Predictions of a model fitted to DFT:

[ML-HSE06] trigonal MnTe3Zn2 in P3m1: predicted band gap = 2.4 eV
[ML-HSE06] Y7InS5 in Cmcm: predicted band gap = 0.0 eV